Estimated by a model fitted to DFT

Q: What does ML-r²SCAN+rVV10 give for orthorhombic MoP2 (010)/L12 CuAu3 (111)?
A: The work of separation is 1.7 J/m².

Task: estimate the ML-r²SCAN+rVV10 result for cubic FeS2 (100)/defect chalcopyrite ZnAl2Se4 (100).
Answer: work of separation 0.5 J/m²

Q: What does ML-r²SCAN+rVV10 give for I4/mmm WSi2(001) on P3121 IrGe4(10-11)?
A: The work of separation is 2.8 J/m².

Q: What does ML-r²SCAN+rVV10 give for cubic HfW2 (110)/orthorhombic HfSi (110)?
A: The work of separation is 4.9 J/m².

Task: estimate the ML-r²SCAN+rVV10 result for tetragonal V8N (110)/cubic Ir (100).
Answer: work of separation 6.2 J/m²

Q: What does ML-r²SCAN+rVV10 give for P4/mbm Hf3Ge2(100) on I4/mmm Ba4Sb2O(001) (remark: this method failed a lab check: work of separation)?
A: The work of separation is 1.7 J/m².

Q: What does ML-r²SCAN+rVV10 give for Fd-3m ZrMo2(100) on Pbcn Rh2O3(100) (remark: this method failed a lab check: work of separation)?
A: The work of separation is 5 J/m².

Q: What does ML-r²SCAN+rVV10 give for tetragonal Ni3P (110)/trigonal SrMg2Bi2 (0001) (remark: this method failed a lab check: work of separation)?
A: The work of separation is 1.5 J/m².

Q: What does ML-r²SCAN+rVV10 give for rhombohedral Y2C (10-14)/cubic HfN (100)?
A: The work of separation is 2 J/m².

Task: estimate the ML-r²SCAN+rVV10 result for cubic CdTe (100)/tetragonal Ba2SnO4 (001).
Answer: work of separation 0.5 J/m²

Task: estimate the ML-r²SCAN+rVV10 result for orthorhombic PtSi (011)/α-Pt2Si (101).
Answer: work of separation 2.4 J/m²

Q: What does ML-r²SCAN+rVV10 give for Pnnm Pd2B(010) on Cmcm NbB(001)?
A: The work of separation is 3.9 J/m².

Q: What does ML-r²SCAN+rVV10 give for orthorhombic YSi (010)/rhombohedral B (10-11) (remark: this method failed a lab check: work of separation)?
A: The work of separation is 3.1 J/m².

Task: estimate the ML-r²SCAN+rVV10 result for tetragonal Mo3B2 (110)/cubic Ar (111) (remark: this method failed a lab check: work of separation).
Answer: work of separation 0.3 J/m²

Task: estimate the ML-r²SCAN+rVV10 result for orthorhombic Nb2B3 (010)/orthorhombic Ca3SiO (001) (remark: this method failed a lab check: work of separation).
Answer: work of separation 1.3 J/m²

Task: estimate the ML-r²SCAN+rVV10 result for Pnnm InS(010) on P63/m Si3N4(10-10).
Answer: work of separation 1.4 J/m²

Task: estimate the ML-r²SCAN+rVV10 result for fcc Ni (110)/tetragonal Sr4As2O (001) (remark: this method failed a lab check: work of separation).
Answer: work of separation 1.7 J/m²

Q: What does ML-r²SCAN+rVV10 give for orthorhombic Y3Ge4 (001)/cubic KBr (110) (remark: this method failed a lab check: work of separation)?
A: The work of separation is 0.6 J/m².

Task: estimate the ML-r²SCAN+rVV10 result for cubic TiIr3 (111)/TiO2 (101) (P4_2/mnm) (remark: this method failed a lab check: work of separation).
Answer: work of separation 2.2 J/m²

Task: estimate the ML-r²SCAN+rVV10 result for fcc Cu (111)/orthorhombic YGe (111).
Answer: work of separation 2.3 J/m²

Q: What does ML-r²SCAN+rVV10 give for tetragonal MoO2 (101)/hexagonal Zr (0001)?
A: The work of separation is 4.4 J/m².

Task: estimate the ML-r²SCAN+rVV10 result for hcp Os (0001)/cubic ZnS (110) (remark: this method failed a lab check: work of separation).
Answer: work of separation 1.7 J/m²

Task: estimate the ML-r²SCAN+rVV10 result for P63/mcm Sc5Ge3(10-10) on R-3m La2GeI2(0001) (remark: this method failed a lab check: work of separation).
Answer: work of separation 0.8 J/m²

Q: What does ML-r²SCAN+rVV10 give for orthorhombic Al4CO4 (010)/tetragonal NiF2 (101)?
A: The work of separation is 1.5 J/m².

Q: What does ML-r²SCAN+rVV10 give for orthorhombic TiGe2 (111)/orthorhombic Sn2S3 (001) (remark: this method failed a lab check: work of separation)?
A: The work of separation is 0.4 J/m².

Task: estimate the ML-r²SCAN+rVV10 result for InSe (0001) (P6_3/mmc)/tetragonal Cu2S (102).
Answer: work of separation 0.4 J/m²

Task: estimate the ML-r²SCAN+rVV10 result for P63/mmc Dy(10-11) on Im-3m W(110).
Answer: work of separation 3.6 J/m²

Task: estimate the ML-r²SCAN+rVV10 result for cubic Li2Se (111)/rhombohedral RbDyS2 (0001).
Answer: work of separation 0.3 J/m²

Q: What does ML-r²SCAN+rVV10 give for tetragonal LaCuOS (001)/cubic AgCl (100)?
A: The work of separation is 1.2 J/m².

Q: What does ML-r²SCAN+rVV10 give for cubic Ge (100)/tetragonal LaOF (001)?
A: The work of separation is 0.9 J/m².

Task: estimate the ML-r²SCAN+rVV10 result for oP10-CrB4 (100)/cubic LaMg (110).
Answer: work of separation 3.7 J/m²

Task: estimate the ML-r²SCAN+rVV10 result for cubic PbSe (100)/defect chalcopyrite ZnIn2Te4 (100).
Answer: work of separation 0.3 J/m²